Output of a DFT surrogate for known or invented materials (not first-principles results).

Calculations on the AlGaAs (25% Al)/Al0.0625Ga0.9375As0.75P0.25 interface grown on GaAs(001) with ML-HSE06 with spin–orbit coupling (remark: this method failed a lab check) yield an Ev(Al0.25Ga0.75As) - Ev(Al0.0625Ga0.9375As0.75P0.25) of -0.03 eV.

Calculations on a N-on-Se substitution in La2Ag2O2TeSe (space group P4mm, No. 99) with ML-hybrid DFT (HSE06) (remark: further charges may be stable) yield a (0/−) defect level above the top of the valence band of 0.54 eV.

With ML-DFT (r2SCAN), we obtain for AgZr3Ti8Se16 (space group P-3m1, No. 164) a bulk elastic modulus of 51.2 GPa.

With ML-r2SCAN+rVV10, we obtain for a neutral S vacancy defect in BaPb2S3 (space group C2/m, No. 12) (S-rich limit) a defect formation enthalpy ΔHf of 3.05 eV.

Calculations on a neutral Ir vacancy defect in IrS2 (space group Pnma, No. 62) (Ir-rich limit) with ML-r2SCAN+rVV10 yield a defect formation enthalpy ΔHf of 3.05 eV.

Calculations on Ti3NbAl2Fe4C2N (space group P4mm, No. 99) with ML-DFT (r2SCAN) yield a bulk elastic modulus of 177 GPa.

Calculations on the LaInO3/La0.5Y0.5Al0.75Ga0.25O3 interface grown on SrZrO3(001) with an ML model of a dielectric-dependent hybrid with spin–orbit coupling (remark: this method failed a lab check) yield an Ec(La0.5Y0.5Al0.75Ga0.25O3) - Ec(LaInO3) of 1.25 eV.

Calculations on Ca3Te3Se4S8 (space group I4/mcm, No. 140) (T/K = 300) with ML-DFT (r2SCAN) yield an isotopically pure κph of 0.96 W/(m K).